Estimated by a model fitted to DFT

Calculations on a complex of silver at a gallium site and lithium in place of one gallium atom in beta-Ga2O3 [C2/m] with ML-estimated HSE06 (remark: shallow levels aren't counted) yield a charge transition level (0/-1) below the conduction band minimum of 2.48 eV.
With ML-estimated HSE06, we obtain for the As_O-Na_i complex in zincite (ZnO) (remark: shallow levels aren't counted) a +2/+1 transition level relative to the CBM (downward) of 1.99 eV.